Estimated by a model fitted to DFT

an AlInP2(100) (P-4m2) [zincblende (110)]/Bi2GeO5(100) (Cmc2_1) stack was studied in surrogate r²SCAN+rVV10, where its work of separation equals 1.77 J/m².

Fm-3m NaCl(100) on Fm-3m LiI(100) was studied in surrogate r²SCAN+rVV10, where its work of separation equals 0.22 J/m².

Within surrogate r²SCAN+rVV10, a Gd2BiO2(001) (I4/mmm)/ZrNi3(10-10) (P6_3/mmc) stack is found to have a work of separation of 2.88 J/m².

Within surrogate r²SCAN+rVV10, a Ti3Ge(110) (I-4)/TmAu(111) (Pm-3m) stack is found to have a work of separation of 2.55 J/m².

P63/mmc Ti2AlN(0001) on Pm-3m NdZn(111) was studied in surrogate r²SCAN+rVV10, where its work of separation equals 3.27 J/m².

a ZrTe(10-10) (P-6m2)/ZnAs(010) (Pbca) stack was studied in surrogate r²SCAN+rVV10 (remark: this method failed a lab check: work of separation), where its work of separation equals 0.37 J/m².

Within surrogate r²SCAN+rVV10, a Be(0001) (P6_3/mmc)/GeSe(001) (Pnma) stack (remark: this method failed a lab check: work of separation) is found to have a work of separation of 0.59 J/m².

a CuSe2(101) (Pnnm)/V2GaC(0001) (P6_3/mmc) stack was studied in surrogate r²SCAN+rVV10, where its work of separation equals 3.91 J/m².